A fitted model's guesses for known or invented materials.

Calculations on MgAl2InW4Se12 (P42/mnm) with ML-r2SCAN meta-GGA yield a mean electron effective mass of 2.5 m_e.
Calculations on the manganese scandium gallium selenide MnScGaSe3 (P21/m, no. 11) with ML-r2SCAN+rVV10 yield a mean electron effective mass of 1.2 m_e.
Calculations on the strontium scandium chromium oxide Sr4Sc6CrO16 (I-4m2, no. 119) with ML-r2SCAN meta-GGA yield a mean electron effective mass of 9 m_e.
With ML-r2SCAN meta-GGA, we obtain for the sodium tungsten oxide Na6W10O33 (P-1, no. 2) a mean electron effective mass of 4 m_e.
With ML-r2SCAN+rVV10, we obtain for the zinc cadmium selenide Zn2Cd3Se5 (I-4m2, no. 119) a mean electron effective mass of 0.11 m_e.
With ML-r2SCAN meta-GGA, we obtain for NaCaBO3 (C2/m) a mean electron effective mass of 0.5 m_e.
With ML-r2SCAN+rVV10, we obtain for Ba2SrAsN (Imma) a mean electron effective mass of 0.3 m_e.
Calculations on TiCa3Ge2F18 (C2/c, no. 15) with ML-r2SCAN meta-GGA yield a mean electron effective mass of 25 m_e.
Calculations on K2BiNbO6 (R-3) with ML-r2SCAN meta-GGA yield a mean electron effective mass of 0.6 m_e.
With ML-r2SCAN meta-GGA, we obtain for Tb2ThZr4S13 (P-3m1) a mean electron effective mass of 1.0 m_e.
Calculations on the cesium rhodium oxide CsRhO2 (R-3m, no. 166) with ML-r2SCAN meta-GGA yield a mean electron effective mass of 0.9 m_e.
With ML-r2SCAN meta-GGA, we obtain for Li8Mg48Sc7GaO64 (I4/mmm) a mean electron effective mass of 0.8 m_e.